Estimated by a model fitted to DFT

crystal  theory  remark  result
orthorhombic Si₂CN₄(100) with a B2 TiTc(110) overlayer  ML-estimated r2SCAN+rVV10  this method failed a lab check: work of separation  work of separation per unit area 2.54 J/m^2
bcc K(110) with a hexagonal Hf₅Si₃(101̄0) overlayer  ML-estimated r2SCAN+rVV10  -  work of separation per unit area 0.99 J/m^2
cubic K₂Se(110) with a fcc Ag(110) overlayer  ML-estimated r2SCAN+rVV10  this method failed a lab check: work of separation  work of separation per unit area 0.68 J/m^2
C15 HfMo₂(110) with a hexagonal Nb₄AlC₃(0001) overlayer  ML-estimated r2SCAN+rVV10  -  work of separation per unit area 4.47 J/m^2
hexagonal Al₅C₃N(0001) with a tetragonal NbPd₃(112) overlayer  ML-estimated r2SCAN+rVV10  this method failed a lab check: work of separation  work of separation per unit area 1.98 J/m^2
I-42d CdSnP2(101) on Pm-3m BaSnO3(110)  ML-estimated r2SCAN+rVV10  -  work of separation per unit area 1.19 J/m^2
CoAl(110)/rutile-type SnO₂(101)  ML-estimated r2SCAN+rVV10  this method failed a lab check: a work of adhesion's change between two substrates  interface separation energy 2.71 J/m^2
hexagonal Ta₂AlC(0001) with a tetragonal TiAl₃(001) overlayer  ML-estimated r2SCAN+rVV10  -  work of separation per unit area 4.88 J/m^2
I4/m Nb5Te4(100) on Pca21 HfO2(100)  ML-estimated r2SCAN+rVV10  this method failed a lab check: work of separation  work of separation per unit area 0.61 J/m^2
cubic InAs(110) with a hexagonal Mo₂GaC(101̄0) overlayer  ML-estimated r2SCAN+rVV10  this method failed a lab check: work of separation  work of separation per unit area 1.04 J/m^2
tetragonal CoPt(100) with a trigonal Sc₂C(101̄0) overlayer  ML-estimated r2SCAN+rVV10  -  work of separation per unit area 3.42 J/m^2
P213 FeSi(110) on P4/nmm BiOI(001)  ML-estimated r2SCAN+rVV10  -  work of separation per unit area 0.32 J/m^2
rock-salt NdS(100) with a cubic TaC(100) overlayer  ML-estimated r2SCAN+rVV10  -  work of separation per unit area 1.3 J/m^2
trigonal Li₂CeP₂(0001) with an orthorhombic CrB(010) overlayer  ML-estimated r2SCAN+rVV10  this method failed a lab check: work of separation  work of separation per unit area 2.13 J/m^2
orthorhombic BiInO₃(110) with a perovskite Ti₃AlC(100) overlayer  ML-estimated r2SCAN+rVV10  this method failed a lab check: work of separation  work of separation per unit area 2.64 J/m^2
Pd(111)/Ca-terminated orthorhombic perovskite-type CaTiO₃(010)  ML-estimated r2SCAN+rVV10  this method failed a lab check: a work of adhesion's change between two substrates  interface separation energy 1.2 J/m^2
tetragonal Mo₅Si₃(110) with a TaN(101̄0) [P6̄m2] overlayer  ML-estimated r2SCAN+rVV10  -  work of separation per unit area 2.57 J/m^2
cubic TaC(100) with a cubic ScSe(100) overlayer  ML-estimated r2SCAN+rVV10  -  work of separation per unit area 1.37 J/m^2
cubic TaIr₃(111) with a hexagonal NbSi₂(0001) overlayer  ML-estimated r2SCAN+rVV10  -  work of separation per unit area 5.2 J/m^2
tetragonal BaSrTi₂O₆(100) [perovskite (110)] with a trigonal Si₃N₄(101̄0) overlayer  ML-estimated r2SCAN+rVV10  -  work of separation per unit area 2.42 J/m^2
cubic CsCl(100) with a hexagonal Mg(0001) overlayer  ML-estimated r2SCAN+rVV10  this method failed a lab check: work of separation  work of separation per unit area 0.26 J/m^2
Pnma FeB(110) on Pm-3m Mg3NF3(100)  ML-estimated r2SCAN+rVV10  this method failed a lab check: work of separation  work of separation per unit area 1.29 J/m^2
body-centered tetragonal In(101) with a C15 HfMo₂(110) overlayer  ML-estimated r2SCAN+rVV10  -  work of separation per unit area 3.11 J/m^2
Pnnm Pd2B(101) on P6/mmm BaAg5(0001)  ML-estimated r2SCAN+rVV10  -  work of separation per unit area 2.41 J/m^2
cubic BaNbO₃(100) with an orthorhombic CrB(010) overlayer  ML-estimated r2SCAN+rVV10  -  work of separation per unit area 5.26 J/m^2
B2 TiRe(111) with a cubic ScS(100) overlayer  ML-estimated r2SCAN+rVV10  -  work of separation per unit area 2.84 J/m^2
tetragonal LaCuOS(001) with an orthorhombic NiGe(011) overlayer  ML-estimated r2SCAN+rVV10  this method failed a lab check: work of separation  work of separation per unit area 1.55 J/m^2
Fd-3m Si(100) on Fd-3m Ge(100)  ML-estimated r2SCAN+rVV10  -  work of separation per unit area 2.23 J/m^2
Pm-3m Ti3AlC(111) on P63/mmc Cd(0001)  ML-estimated r2SCAN+rVV10  -  work of separation per unit area 2.44 J/m^2
I41/amd Mo2N(101) on P-3m1 SnSe2(0001)  ML-estimated r2SCAN+rVV10  this method failed a lab check: work of separation  work of separation per unit area 3.08 J/m^2
monoclinic HfZrO₄(001) [ferroelectric hafnia (100)] with an orthorhombic Pd₇Se₄(100) overlayer  ML-estimated r2SCAN+rVV10  this method failed a lab check: work of separation  work of separation per unit area 1.04 J/m^2
orthorhombic CoGe₂(110) with a hexagonal WC(101̄1) overlayer  ML-estimated r2SCAN+rVV10  -  work of separation per unit area 3.83 J/m^2